## Ca(100)/SnO2(100) contact, lattice match 2
ML-r2SCAN+rVV10 with HSE06 band edges results
remark: this method failed a lab check
electron barrier height: -0.78 eV

## LaRu2(111)/Ba2PbO4(001) contact
ML-r2SCAN+rVV10 with HSE06 band edges results
remark: this method failed a lab check
electron barrier height: -0.26 eV

## YSi(111)/PbSe(100) contact
ML-r2SCAN+rVV10 with HSE06 band edges results
remark: this method failed a lab check
electron barrier height: -0.35 eV

## NbP(001)/Ta3N5(001) contact
ML-r2SCAN+rVV10 with HSE06 band edges results
remark: this method failed a lab check
electron barrier height: 0.14 eV

## Pm-3m Ti3AlN(100) on P4/nmm CaHI(001)
ML-r2SCAN+rVV10 with HSE06 band edges results
remark: this method failed a lab check
electron barrier height: 0.54 eV

## Pm-3m PdCu3(111) on P-421m BaTe3(100)
ML-r2SCAN+rVV10 with HSE06 band edges results
remark: this method failed a lab check
electron barrier height: 0.69 eV

## Sr(10-10)/Cu2MgSiSe4(010) contact
ML-r2SCAN+rVV10 with HSE06 band edges results
remark: this method failed a lab check
electron barrier height: 0.53 eV

## BaAg5(0001)/Te2SO7(010) contact
ML-r2SCAN+rVV10 with HSE06 band edges results
remark: this method failed a lab check
electron barrier height: 1.29 eV